Rough figures, taken from calculations and perturbed at random.

If you need the interface separation energy for rhodium(111)/tantalum(V) nitride (110) (remark: this method failed its lab check), approximate r²SCAN+rVV10 gives 2.09 J/m^2.
At the approximate r²SCAN+rVV10 with HSE06 band edges level, the φBn for nickel subsulfide (01-12) [R32] on sodium bifluoride (01-12) [R-3m] (remark: this method failed a lab check: a barrier's change between two metals on one substrate) is about 3.4 eV.
Q: What is the approximate r²SCAN shift in band alignment of AlN with respect to GaN for In in place of Al or Ga at the interface of AlN on GaN(0001) (0.71×10¹⁴ per cm²)? A: -0.02 eV.
Entry for vacancy-mediated Ni diffusion on the Cu sublattice in cubic Cu (copper) (Fm-3m, fcc): approximate r²SCAN solute-vacancy binding energy (positive when binding is favorable) = about 0.00 eV.
If you need the hole barrier from the bottom layer into the top layer for HfNI on PtSTe (remark: this method failed a lab check: barrier for holes), approximate r²SCAN+rVV10 with HSE06 band edges gives 0.4 eV.
Approximate r²SCAN Em in the (0 0 1) plane for vacancy-mediated O diffusion on the N sublattice in hexagonal TaN (tantalum nitride) (P-6m2, WC-type): 4.32 eV.
Density functional theory with approximate r²SCAN puts the metastable ε(-4/-5) − Ev for B on Be's site next to a vacancy of Be in wurtzite BeO (P63mc) (remark: some electrons of B_Be–v_Be(-5) may be the host's own; B_Be–v_Be(-5) may not be converged) at about 8.5 eV.
Approximate r²SCAN | substitutional B on the Ga or In site at the In0.25Ga0.75N/GaN(0001) heterointerface (2.85·10¹⁴ at./cm²) | segregation energy E_seg from the GaN interior | -0.67 eV
Question: For Si0.375Ge0.625/Si0.5Ge0.5 on Si(001), what is the hole barrier from the first layer into the second layer in approximate HSE06 + SOC? Answer: 0.3 eV.
The value we adopt for the approximate r²SCAN+rVV10 with HSE06 band edges electron barrier from the substrate into the film of tantalum pentoxide (111) [C2/c]/scandium niobate (010) [P2/c] is -0.24 eV.
Turning to Si migration by the vacancy mechanism in Ti (P63/mmc, hcp, on Ti's site, paired with a vacancy of Ti), the approximate r²SCAN upper-bound migration barrier for 3D percolation amounts to about 1.19 eV.
What does approximate r²SCAN give for the Em in the (0 0 1) plane of P_i migration in rhombohedral LiTaO3 (lithium tantalate) (R3c, rhombohedral, charge state +3)? 3.87 eV.
Method: approximate r²SCAN; property: lowest energy found at a separation of 3.76 Å relative to the nearest-neighbor pair (charge state +1); structure: N on O's site next to a vacancy of O in rutile GeO2 (P42/mnm); value: 0.59 eV.
Within the approximate r²SCAN with HSE06 band edges approximation, the φBp for gallium nitride (000-1) with a ScPt overlayer (remark: this method failed its lab check) takes the value 2.6 eV.
The short answer is that the approximate HSE Ec − ε(0/-2) for the B_Mg–Ga_Mg complex in cubic MgO (magnesium oxide) (Fm-3m) (remark: B_Mg–Ga_Mg(-2) has rearranged away from the named sites) is about 0.36 eV.
Modelling GaSb/In0.4375Al0.5625As0.625Sb0.375 on GaSb(001) with approximate HSE06 + SOC, one finds that the hole barrier from the first layer into the second layer is 0.46 eV.
